Estimates, from a fitted model

# ML-estimated polycrystalline Poisson's ratio; ML-estimated melting point [K]; ML-estimated ΔH_f [eV/at.]; ML-estimated bulk modulus B [GPa]; ML-estimated Debye temperature [kelvin]
Ca0.86Gd1.14CoO4 is 0.28 2000 -2.86 150 446
Ga2Cd7 is 0.38 470 0.00 52 158
Na3GdGe2O7 is 0.30 1500 -2.40 72 377
RbAlH4 is 0.25 500 -0.29 10 235
CdDyRbS3 is 0.26 1400 -1.66 34 214
Li3AlBr6 is 0.28 610 -1.70 18 187
La0.55Ho2.45PO7 is 0.30 2200 -3.66 150 424
Na2MnSiO4 (sodium manganese silicate) is 0.31 1400 -2.54 78 472
Ag2Se0.94S0.06 is 0.41 1100 -0.12 63 149
H2BiCl5O15 is 0.27 430 -0.26 18 222
S3Rb is 0.27 590 -0.63 13 179
Ta5SiB2 is 0.22 3000 -0.68 260 439
HfC0.9542Co0.0398 is 0.18 3800 -1.08 240 546
Ti3Si0.61Ge0.39C2 is 0.20 2500 -0.90 170 741
GdSi2 (gadolinium disilicide) is 0.30 1800 -0.61 90 336
Ca0.1Y0.9CrO3 is 0.27 2600 -3.20 200 615
Mn11Pt19 is 0.30 1900 -0.43 200 298
ZrBeNi2Sb2 is 0.26 1500 -0.63 110 369
Hf4PNO4 is 0.29 2600 -2.93 190 396
DyBiMo2O9 is 0.30 1400 -2.27 77 309
Y0.03Ti0.97B1.97 is 0.11 3400 -1.09 250 1186
C1.9F0.1SO2 (P-3m1, no. 164) is 0.30 410 -0.58 10 228
ZrFe0.28Co1.72 is 0.31 1600 -0.34 160 372
Cu17Ge3 is 0.34 1100 -0.03 130 340
Ba3Fe(CN)3 is 0.32 1300 -0.64 48 242
MoCoPd is 0.31 1600 -0.06 240 409
KBSe2S8 (C2/m, no. 12) is 0.29 580 -0.34 14 191
F (fluorine) is 0.27 78 -0.22 4.0 157
Pr2SrAl2O7 is 0.23 2000 -3.60 160 570
PRu3 is 0.35 1800 -0.32 270 336
Gd0.84Y0.16Be3 is 0.20 1700 -0.16 90 479
Yb2TmAu4 is 0.34 1400 -0.87 90 160